Estimated by a model fitted to DFT

compound, case, method, remark, result
monoclinic HfO2, Mn_Hf-F_i pair, ML-predicted HSE06, -, binding energy (positive if they attract) (Fermi level at the host's own trapped hole's level) -0.27 eV
4H-SiC, Fe on C's site next to Ge on Si's site, surrogate HSE06, shallow levels aren't counted, transition level below conduction band (0/-1) 1.09 eV